Surrogate-model predictions for materials that may not exist (not first-principles results):

[ML-r2SCAN+rVV10] Yb2Sn2Sb3 (C2/m): imaginary part of the dielectric constant due to interband transitions at 1.25 eV = 18
[ML-r²SCAN] V3CSe3 (No. 11): imaginary part of the dielectric constant due to interband transitions at 1.25 eV = 19
[ML-r²SCAN] Sn3TaFe2 (No. 123): imaginary part of the dielectric constant due to interband transitions at 1.25 eV = 34
[ML-r²SCAN] SrMg3Ag2 (No. 12): imaginary part of the dielectric constant due to interband transitions at 1.25 eV = 23
[ML-r²SCAN] Hf2YRu5Bi2 (No. 127): imaginary part of the dielectric constant due to interband transitions at 1.25 eV = 23
[ML-r²SCAN] Ba2La3InSn4 (No. 115): imaginary part of the dielectric constant due to interband transitions at 1.25 eV = 18
[ML-r²SCAN] Ti4RuGe (No. 156): imaginary part of the dielectric constant due to interband transitions at 1.25 eV = 36
[ML-r²SCAN] TcRh5Ga6 (No. 71): imaginary part of the dielectric constant due to interband transitions at 1.25 eV = 21
[ML-r²SCAN] ScZr2B6 (No. 191): imaginary part of the dielectric constant due to interband transitions at 1.25 eV = 7
[ML-r²SCAN] Ca4Tb2CuC5 (No. 12): imaginary part of the dielectric constant due to interband transitions at 1.25 eV = 11
[ML-r²SCAN] Zn2SnS (No. 166): imaginary part of the dielectric constant due to interband transitions at 1.25 eV = 7
[ML-r²SCAN] Zr3Al5 (No. 194): imaginary part of the dielectric constant due to interband transitions at 1.25 eV = 30
[ML-r²SCAN] AgPtZn6 (No. 47): imaginary part of the dielectric constant due to interband transitions at 1.25 eV = 19
[ML-r²SCAN] In4Sn8IrPtRh6 (P-4m2): imaginary part of the dielectric constant due to interband transitions at 1.25 eV = 19
[ML-r2SCAN+rVV10] La3RuCl3 (No. 62): imaginary part of the dielectric constant due to interband transitions at 1.25 eV = 6
[ML-r²SCAN] InNi2Al9 (No. 191): imaginary part of the dielectric constant due to interband transitions at 1.25 eV = 48